Machine-learning estimates, not calculations

Q: What does surrogate HSE06 give for Nb on Hf's site next to interstitial Co in monoclinic HfO2 (P21/c)?
A: The binding energy (positive if they attract) (Fermi level at the conduction band's bottom) is 0.26 eV.

Q: What does ML-estimated HSE06 give for Be replacing C paired with Cl replacing C in 4H-silicon carbide?
A: The binding energy (positive if they attract) (Be_C(-2) + Cl_C(+2) → Be_C–Cl_C(0)) is 2.23 eV.